Predictions of a model fitted to DFT for materials that may not exist (not calculations)

Q: What does ML-DFT (r2SCAN) give for Ca2MgP2 (Cmc21)?
A: The hole mass is 0.8 m0.

Q: What does ML-r2SCAN+rVV10 give for Tl2Rb3KBr6 (C2/m, #12)?
A: The hole mass is 5 m0.

Q: What does ML-HSE06 with spin-orbit coupling where it matters, averaged at 300 K, over all directions give for Be3Te2S (Cmc21, #36)?
A: The ⟨mh*⟩ (HSE06) is 0.5 m0.

Task: estimate the ML-r2SCAN+rVV10 result for C11H8O4 (P-1, #2).
Answer: hole mass 7 m0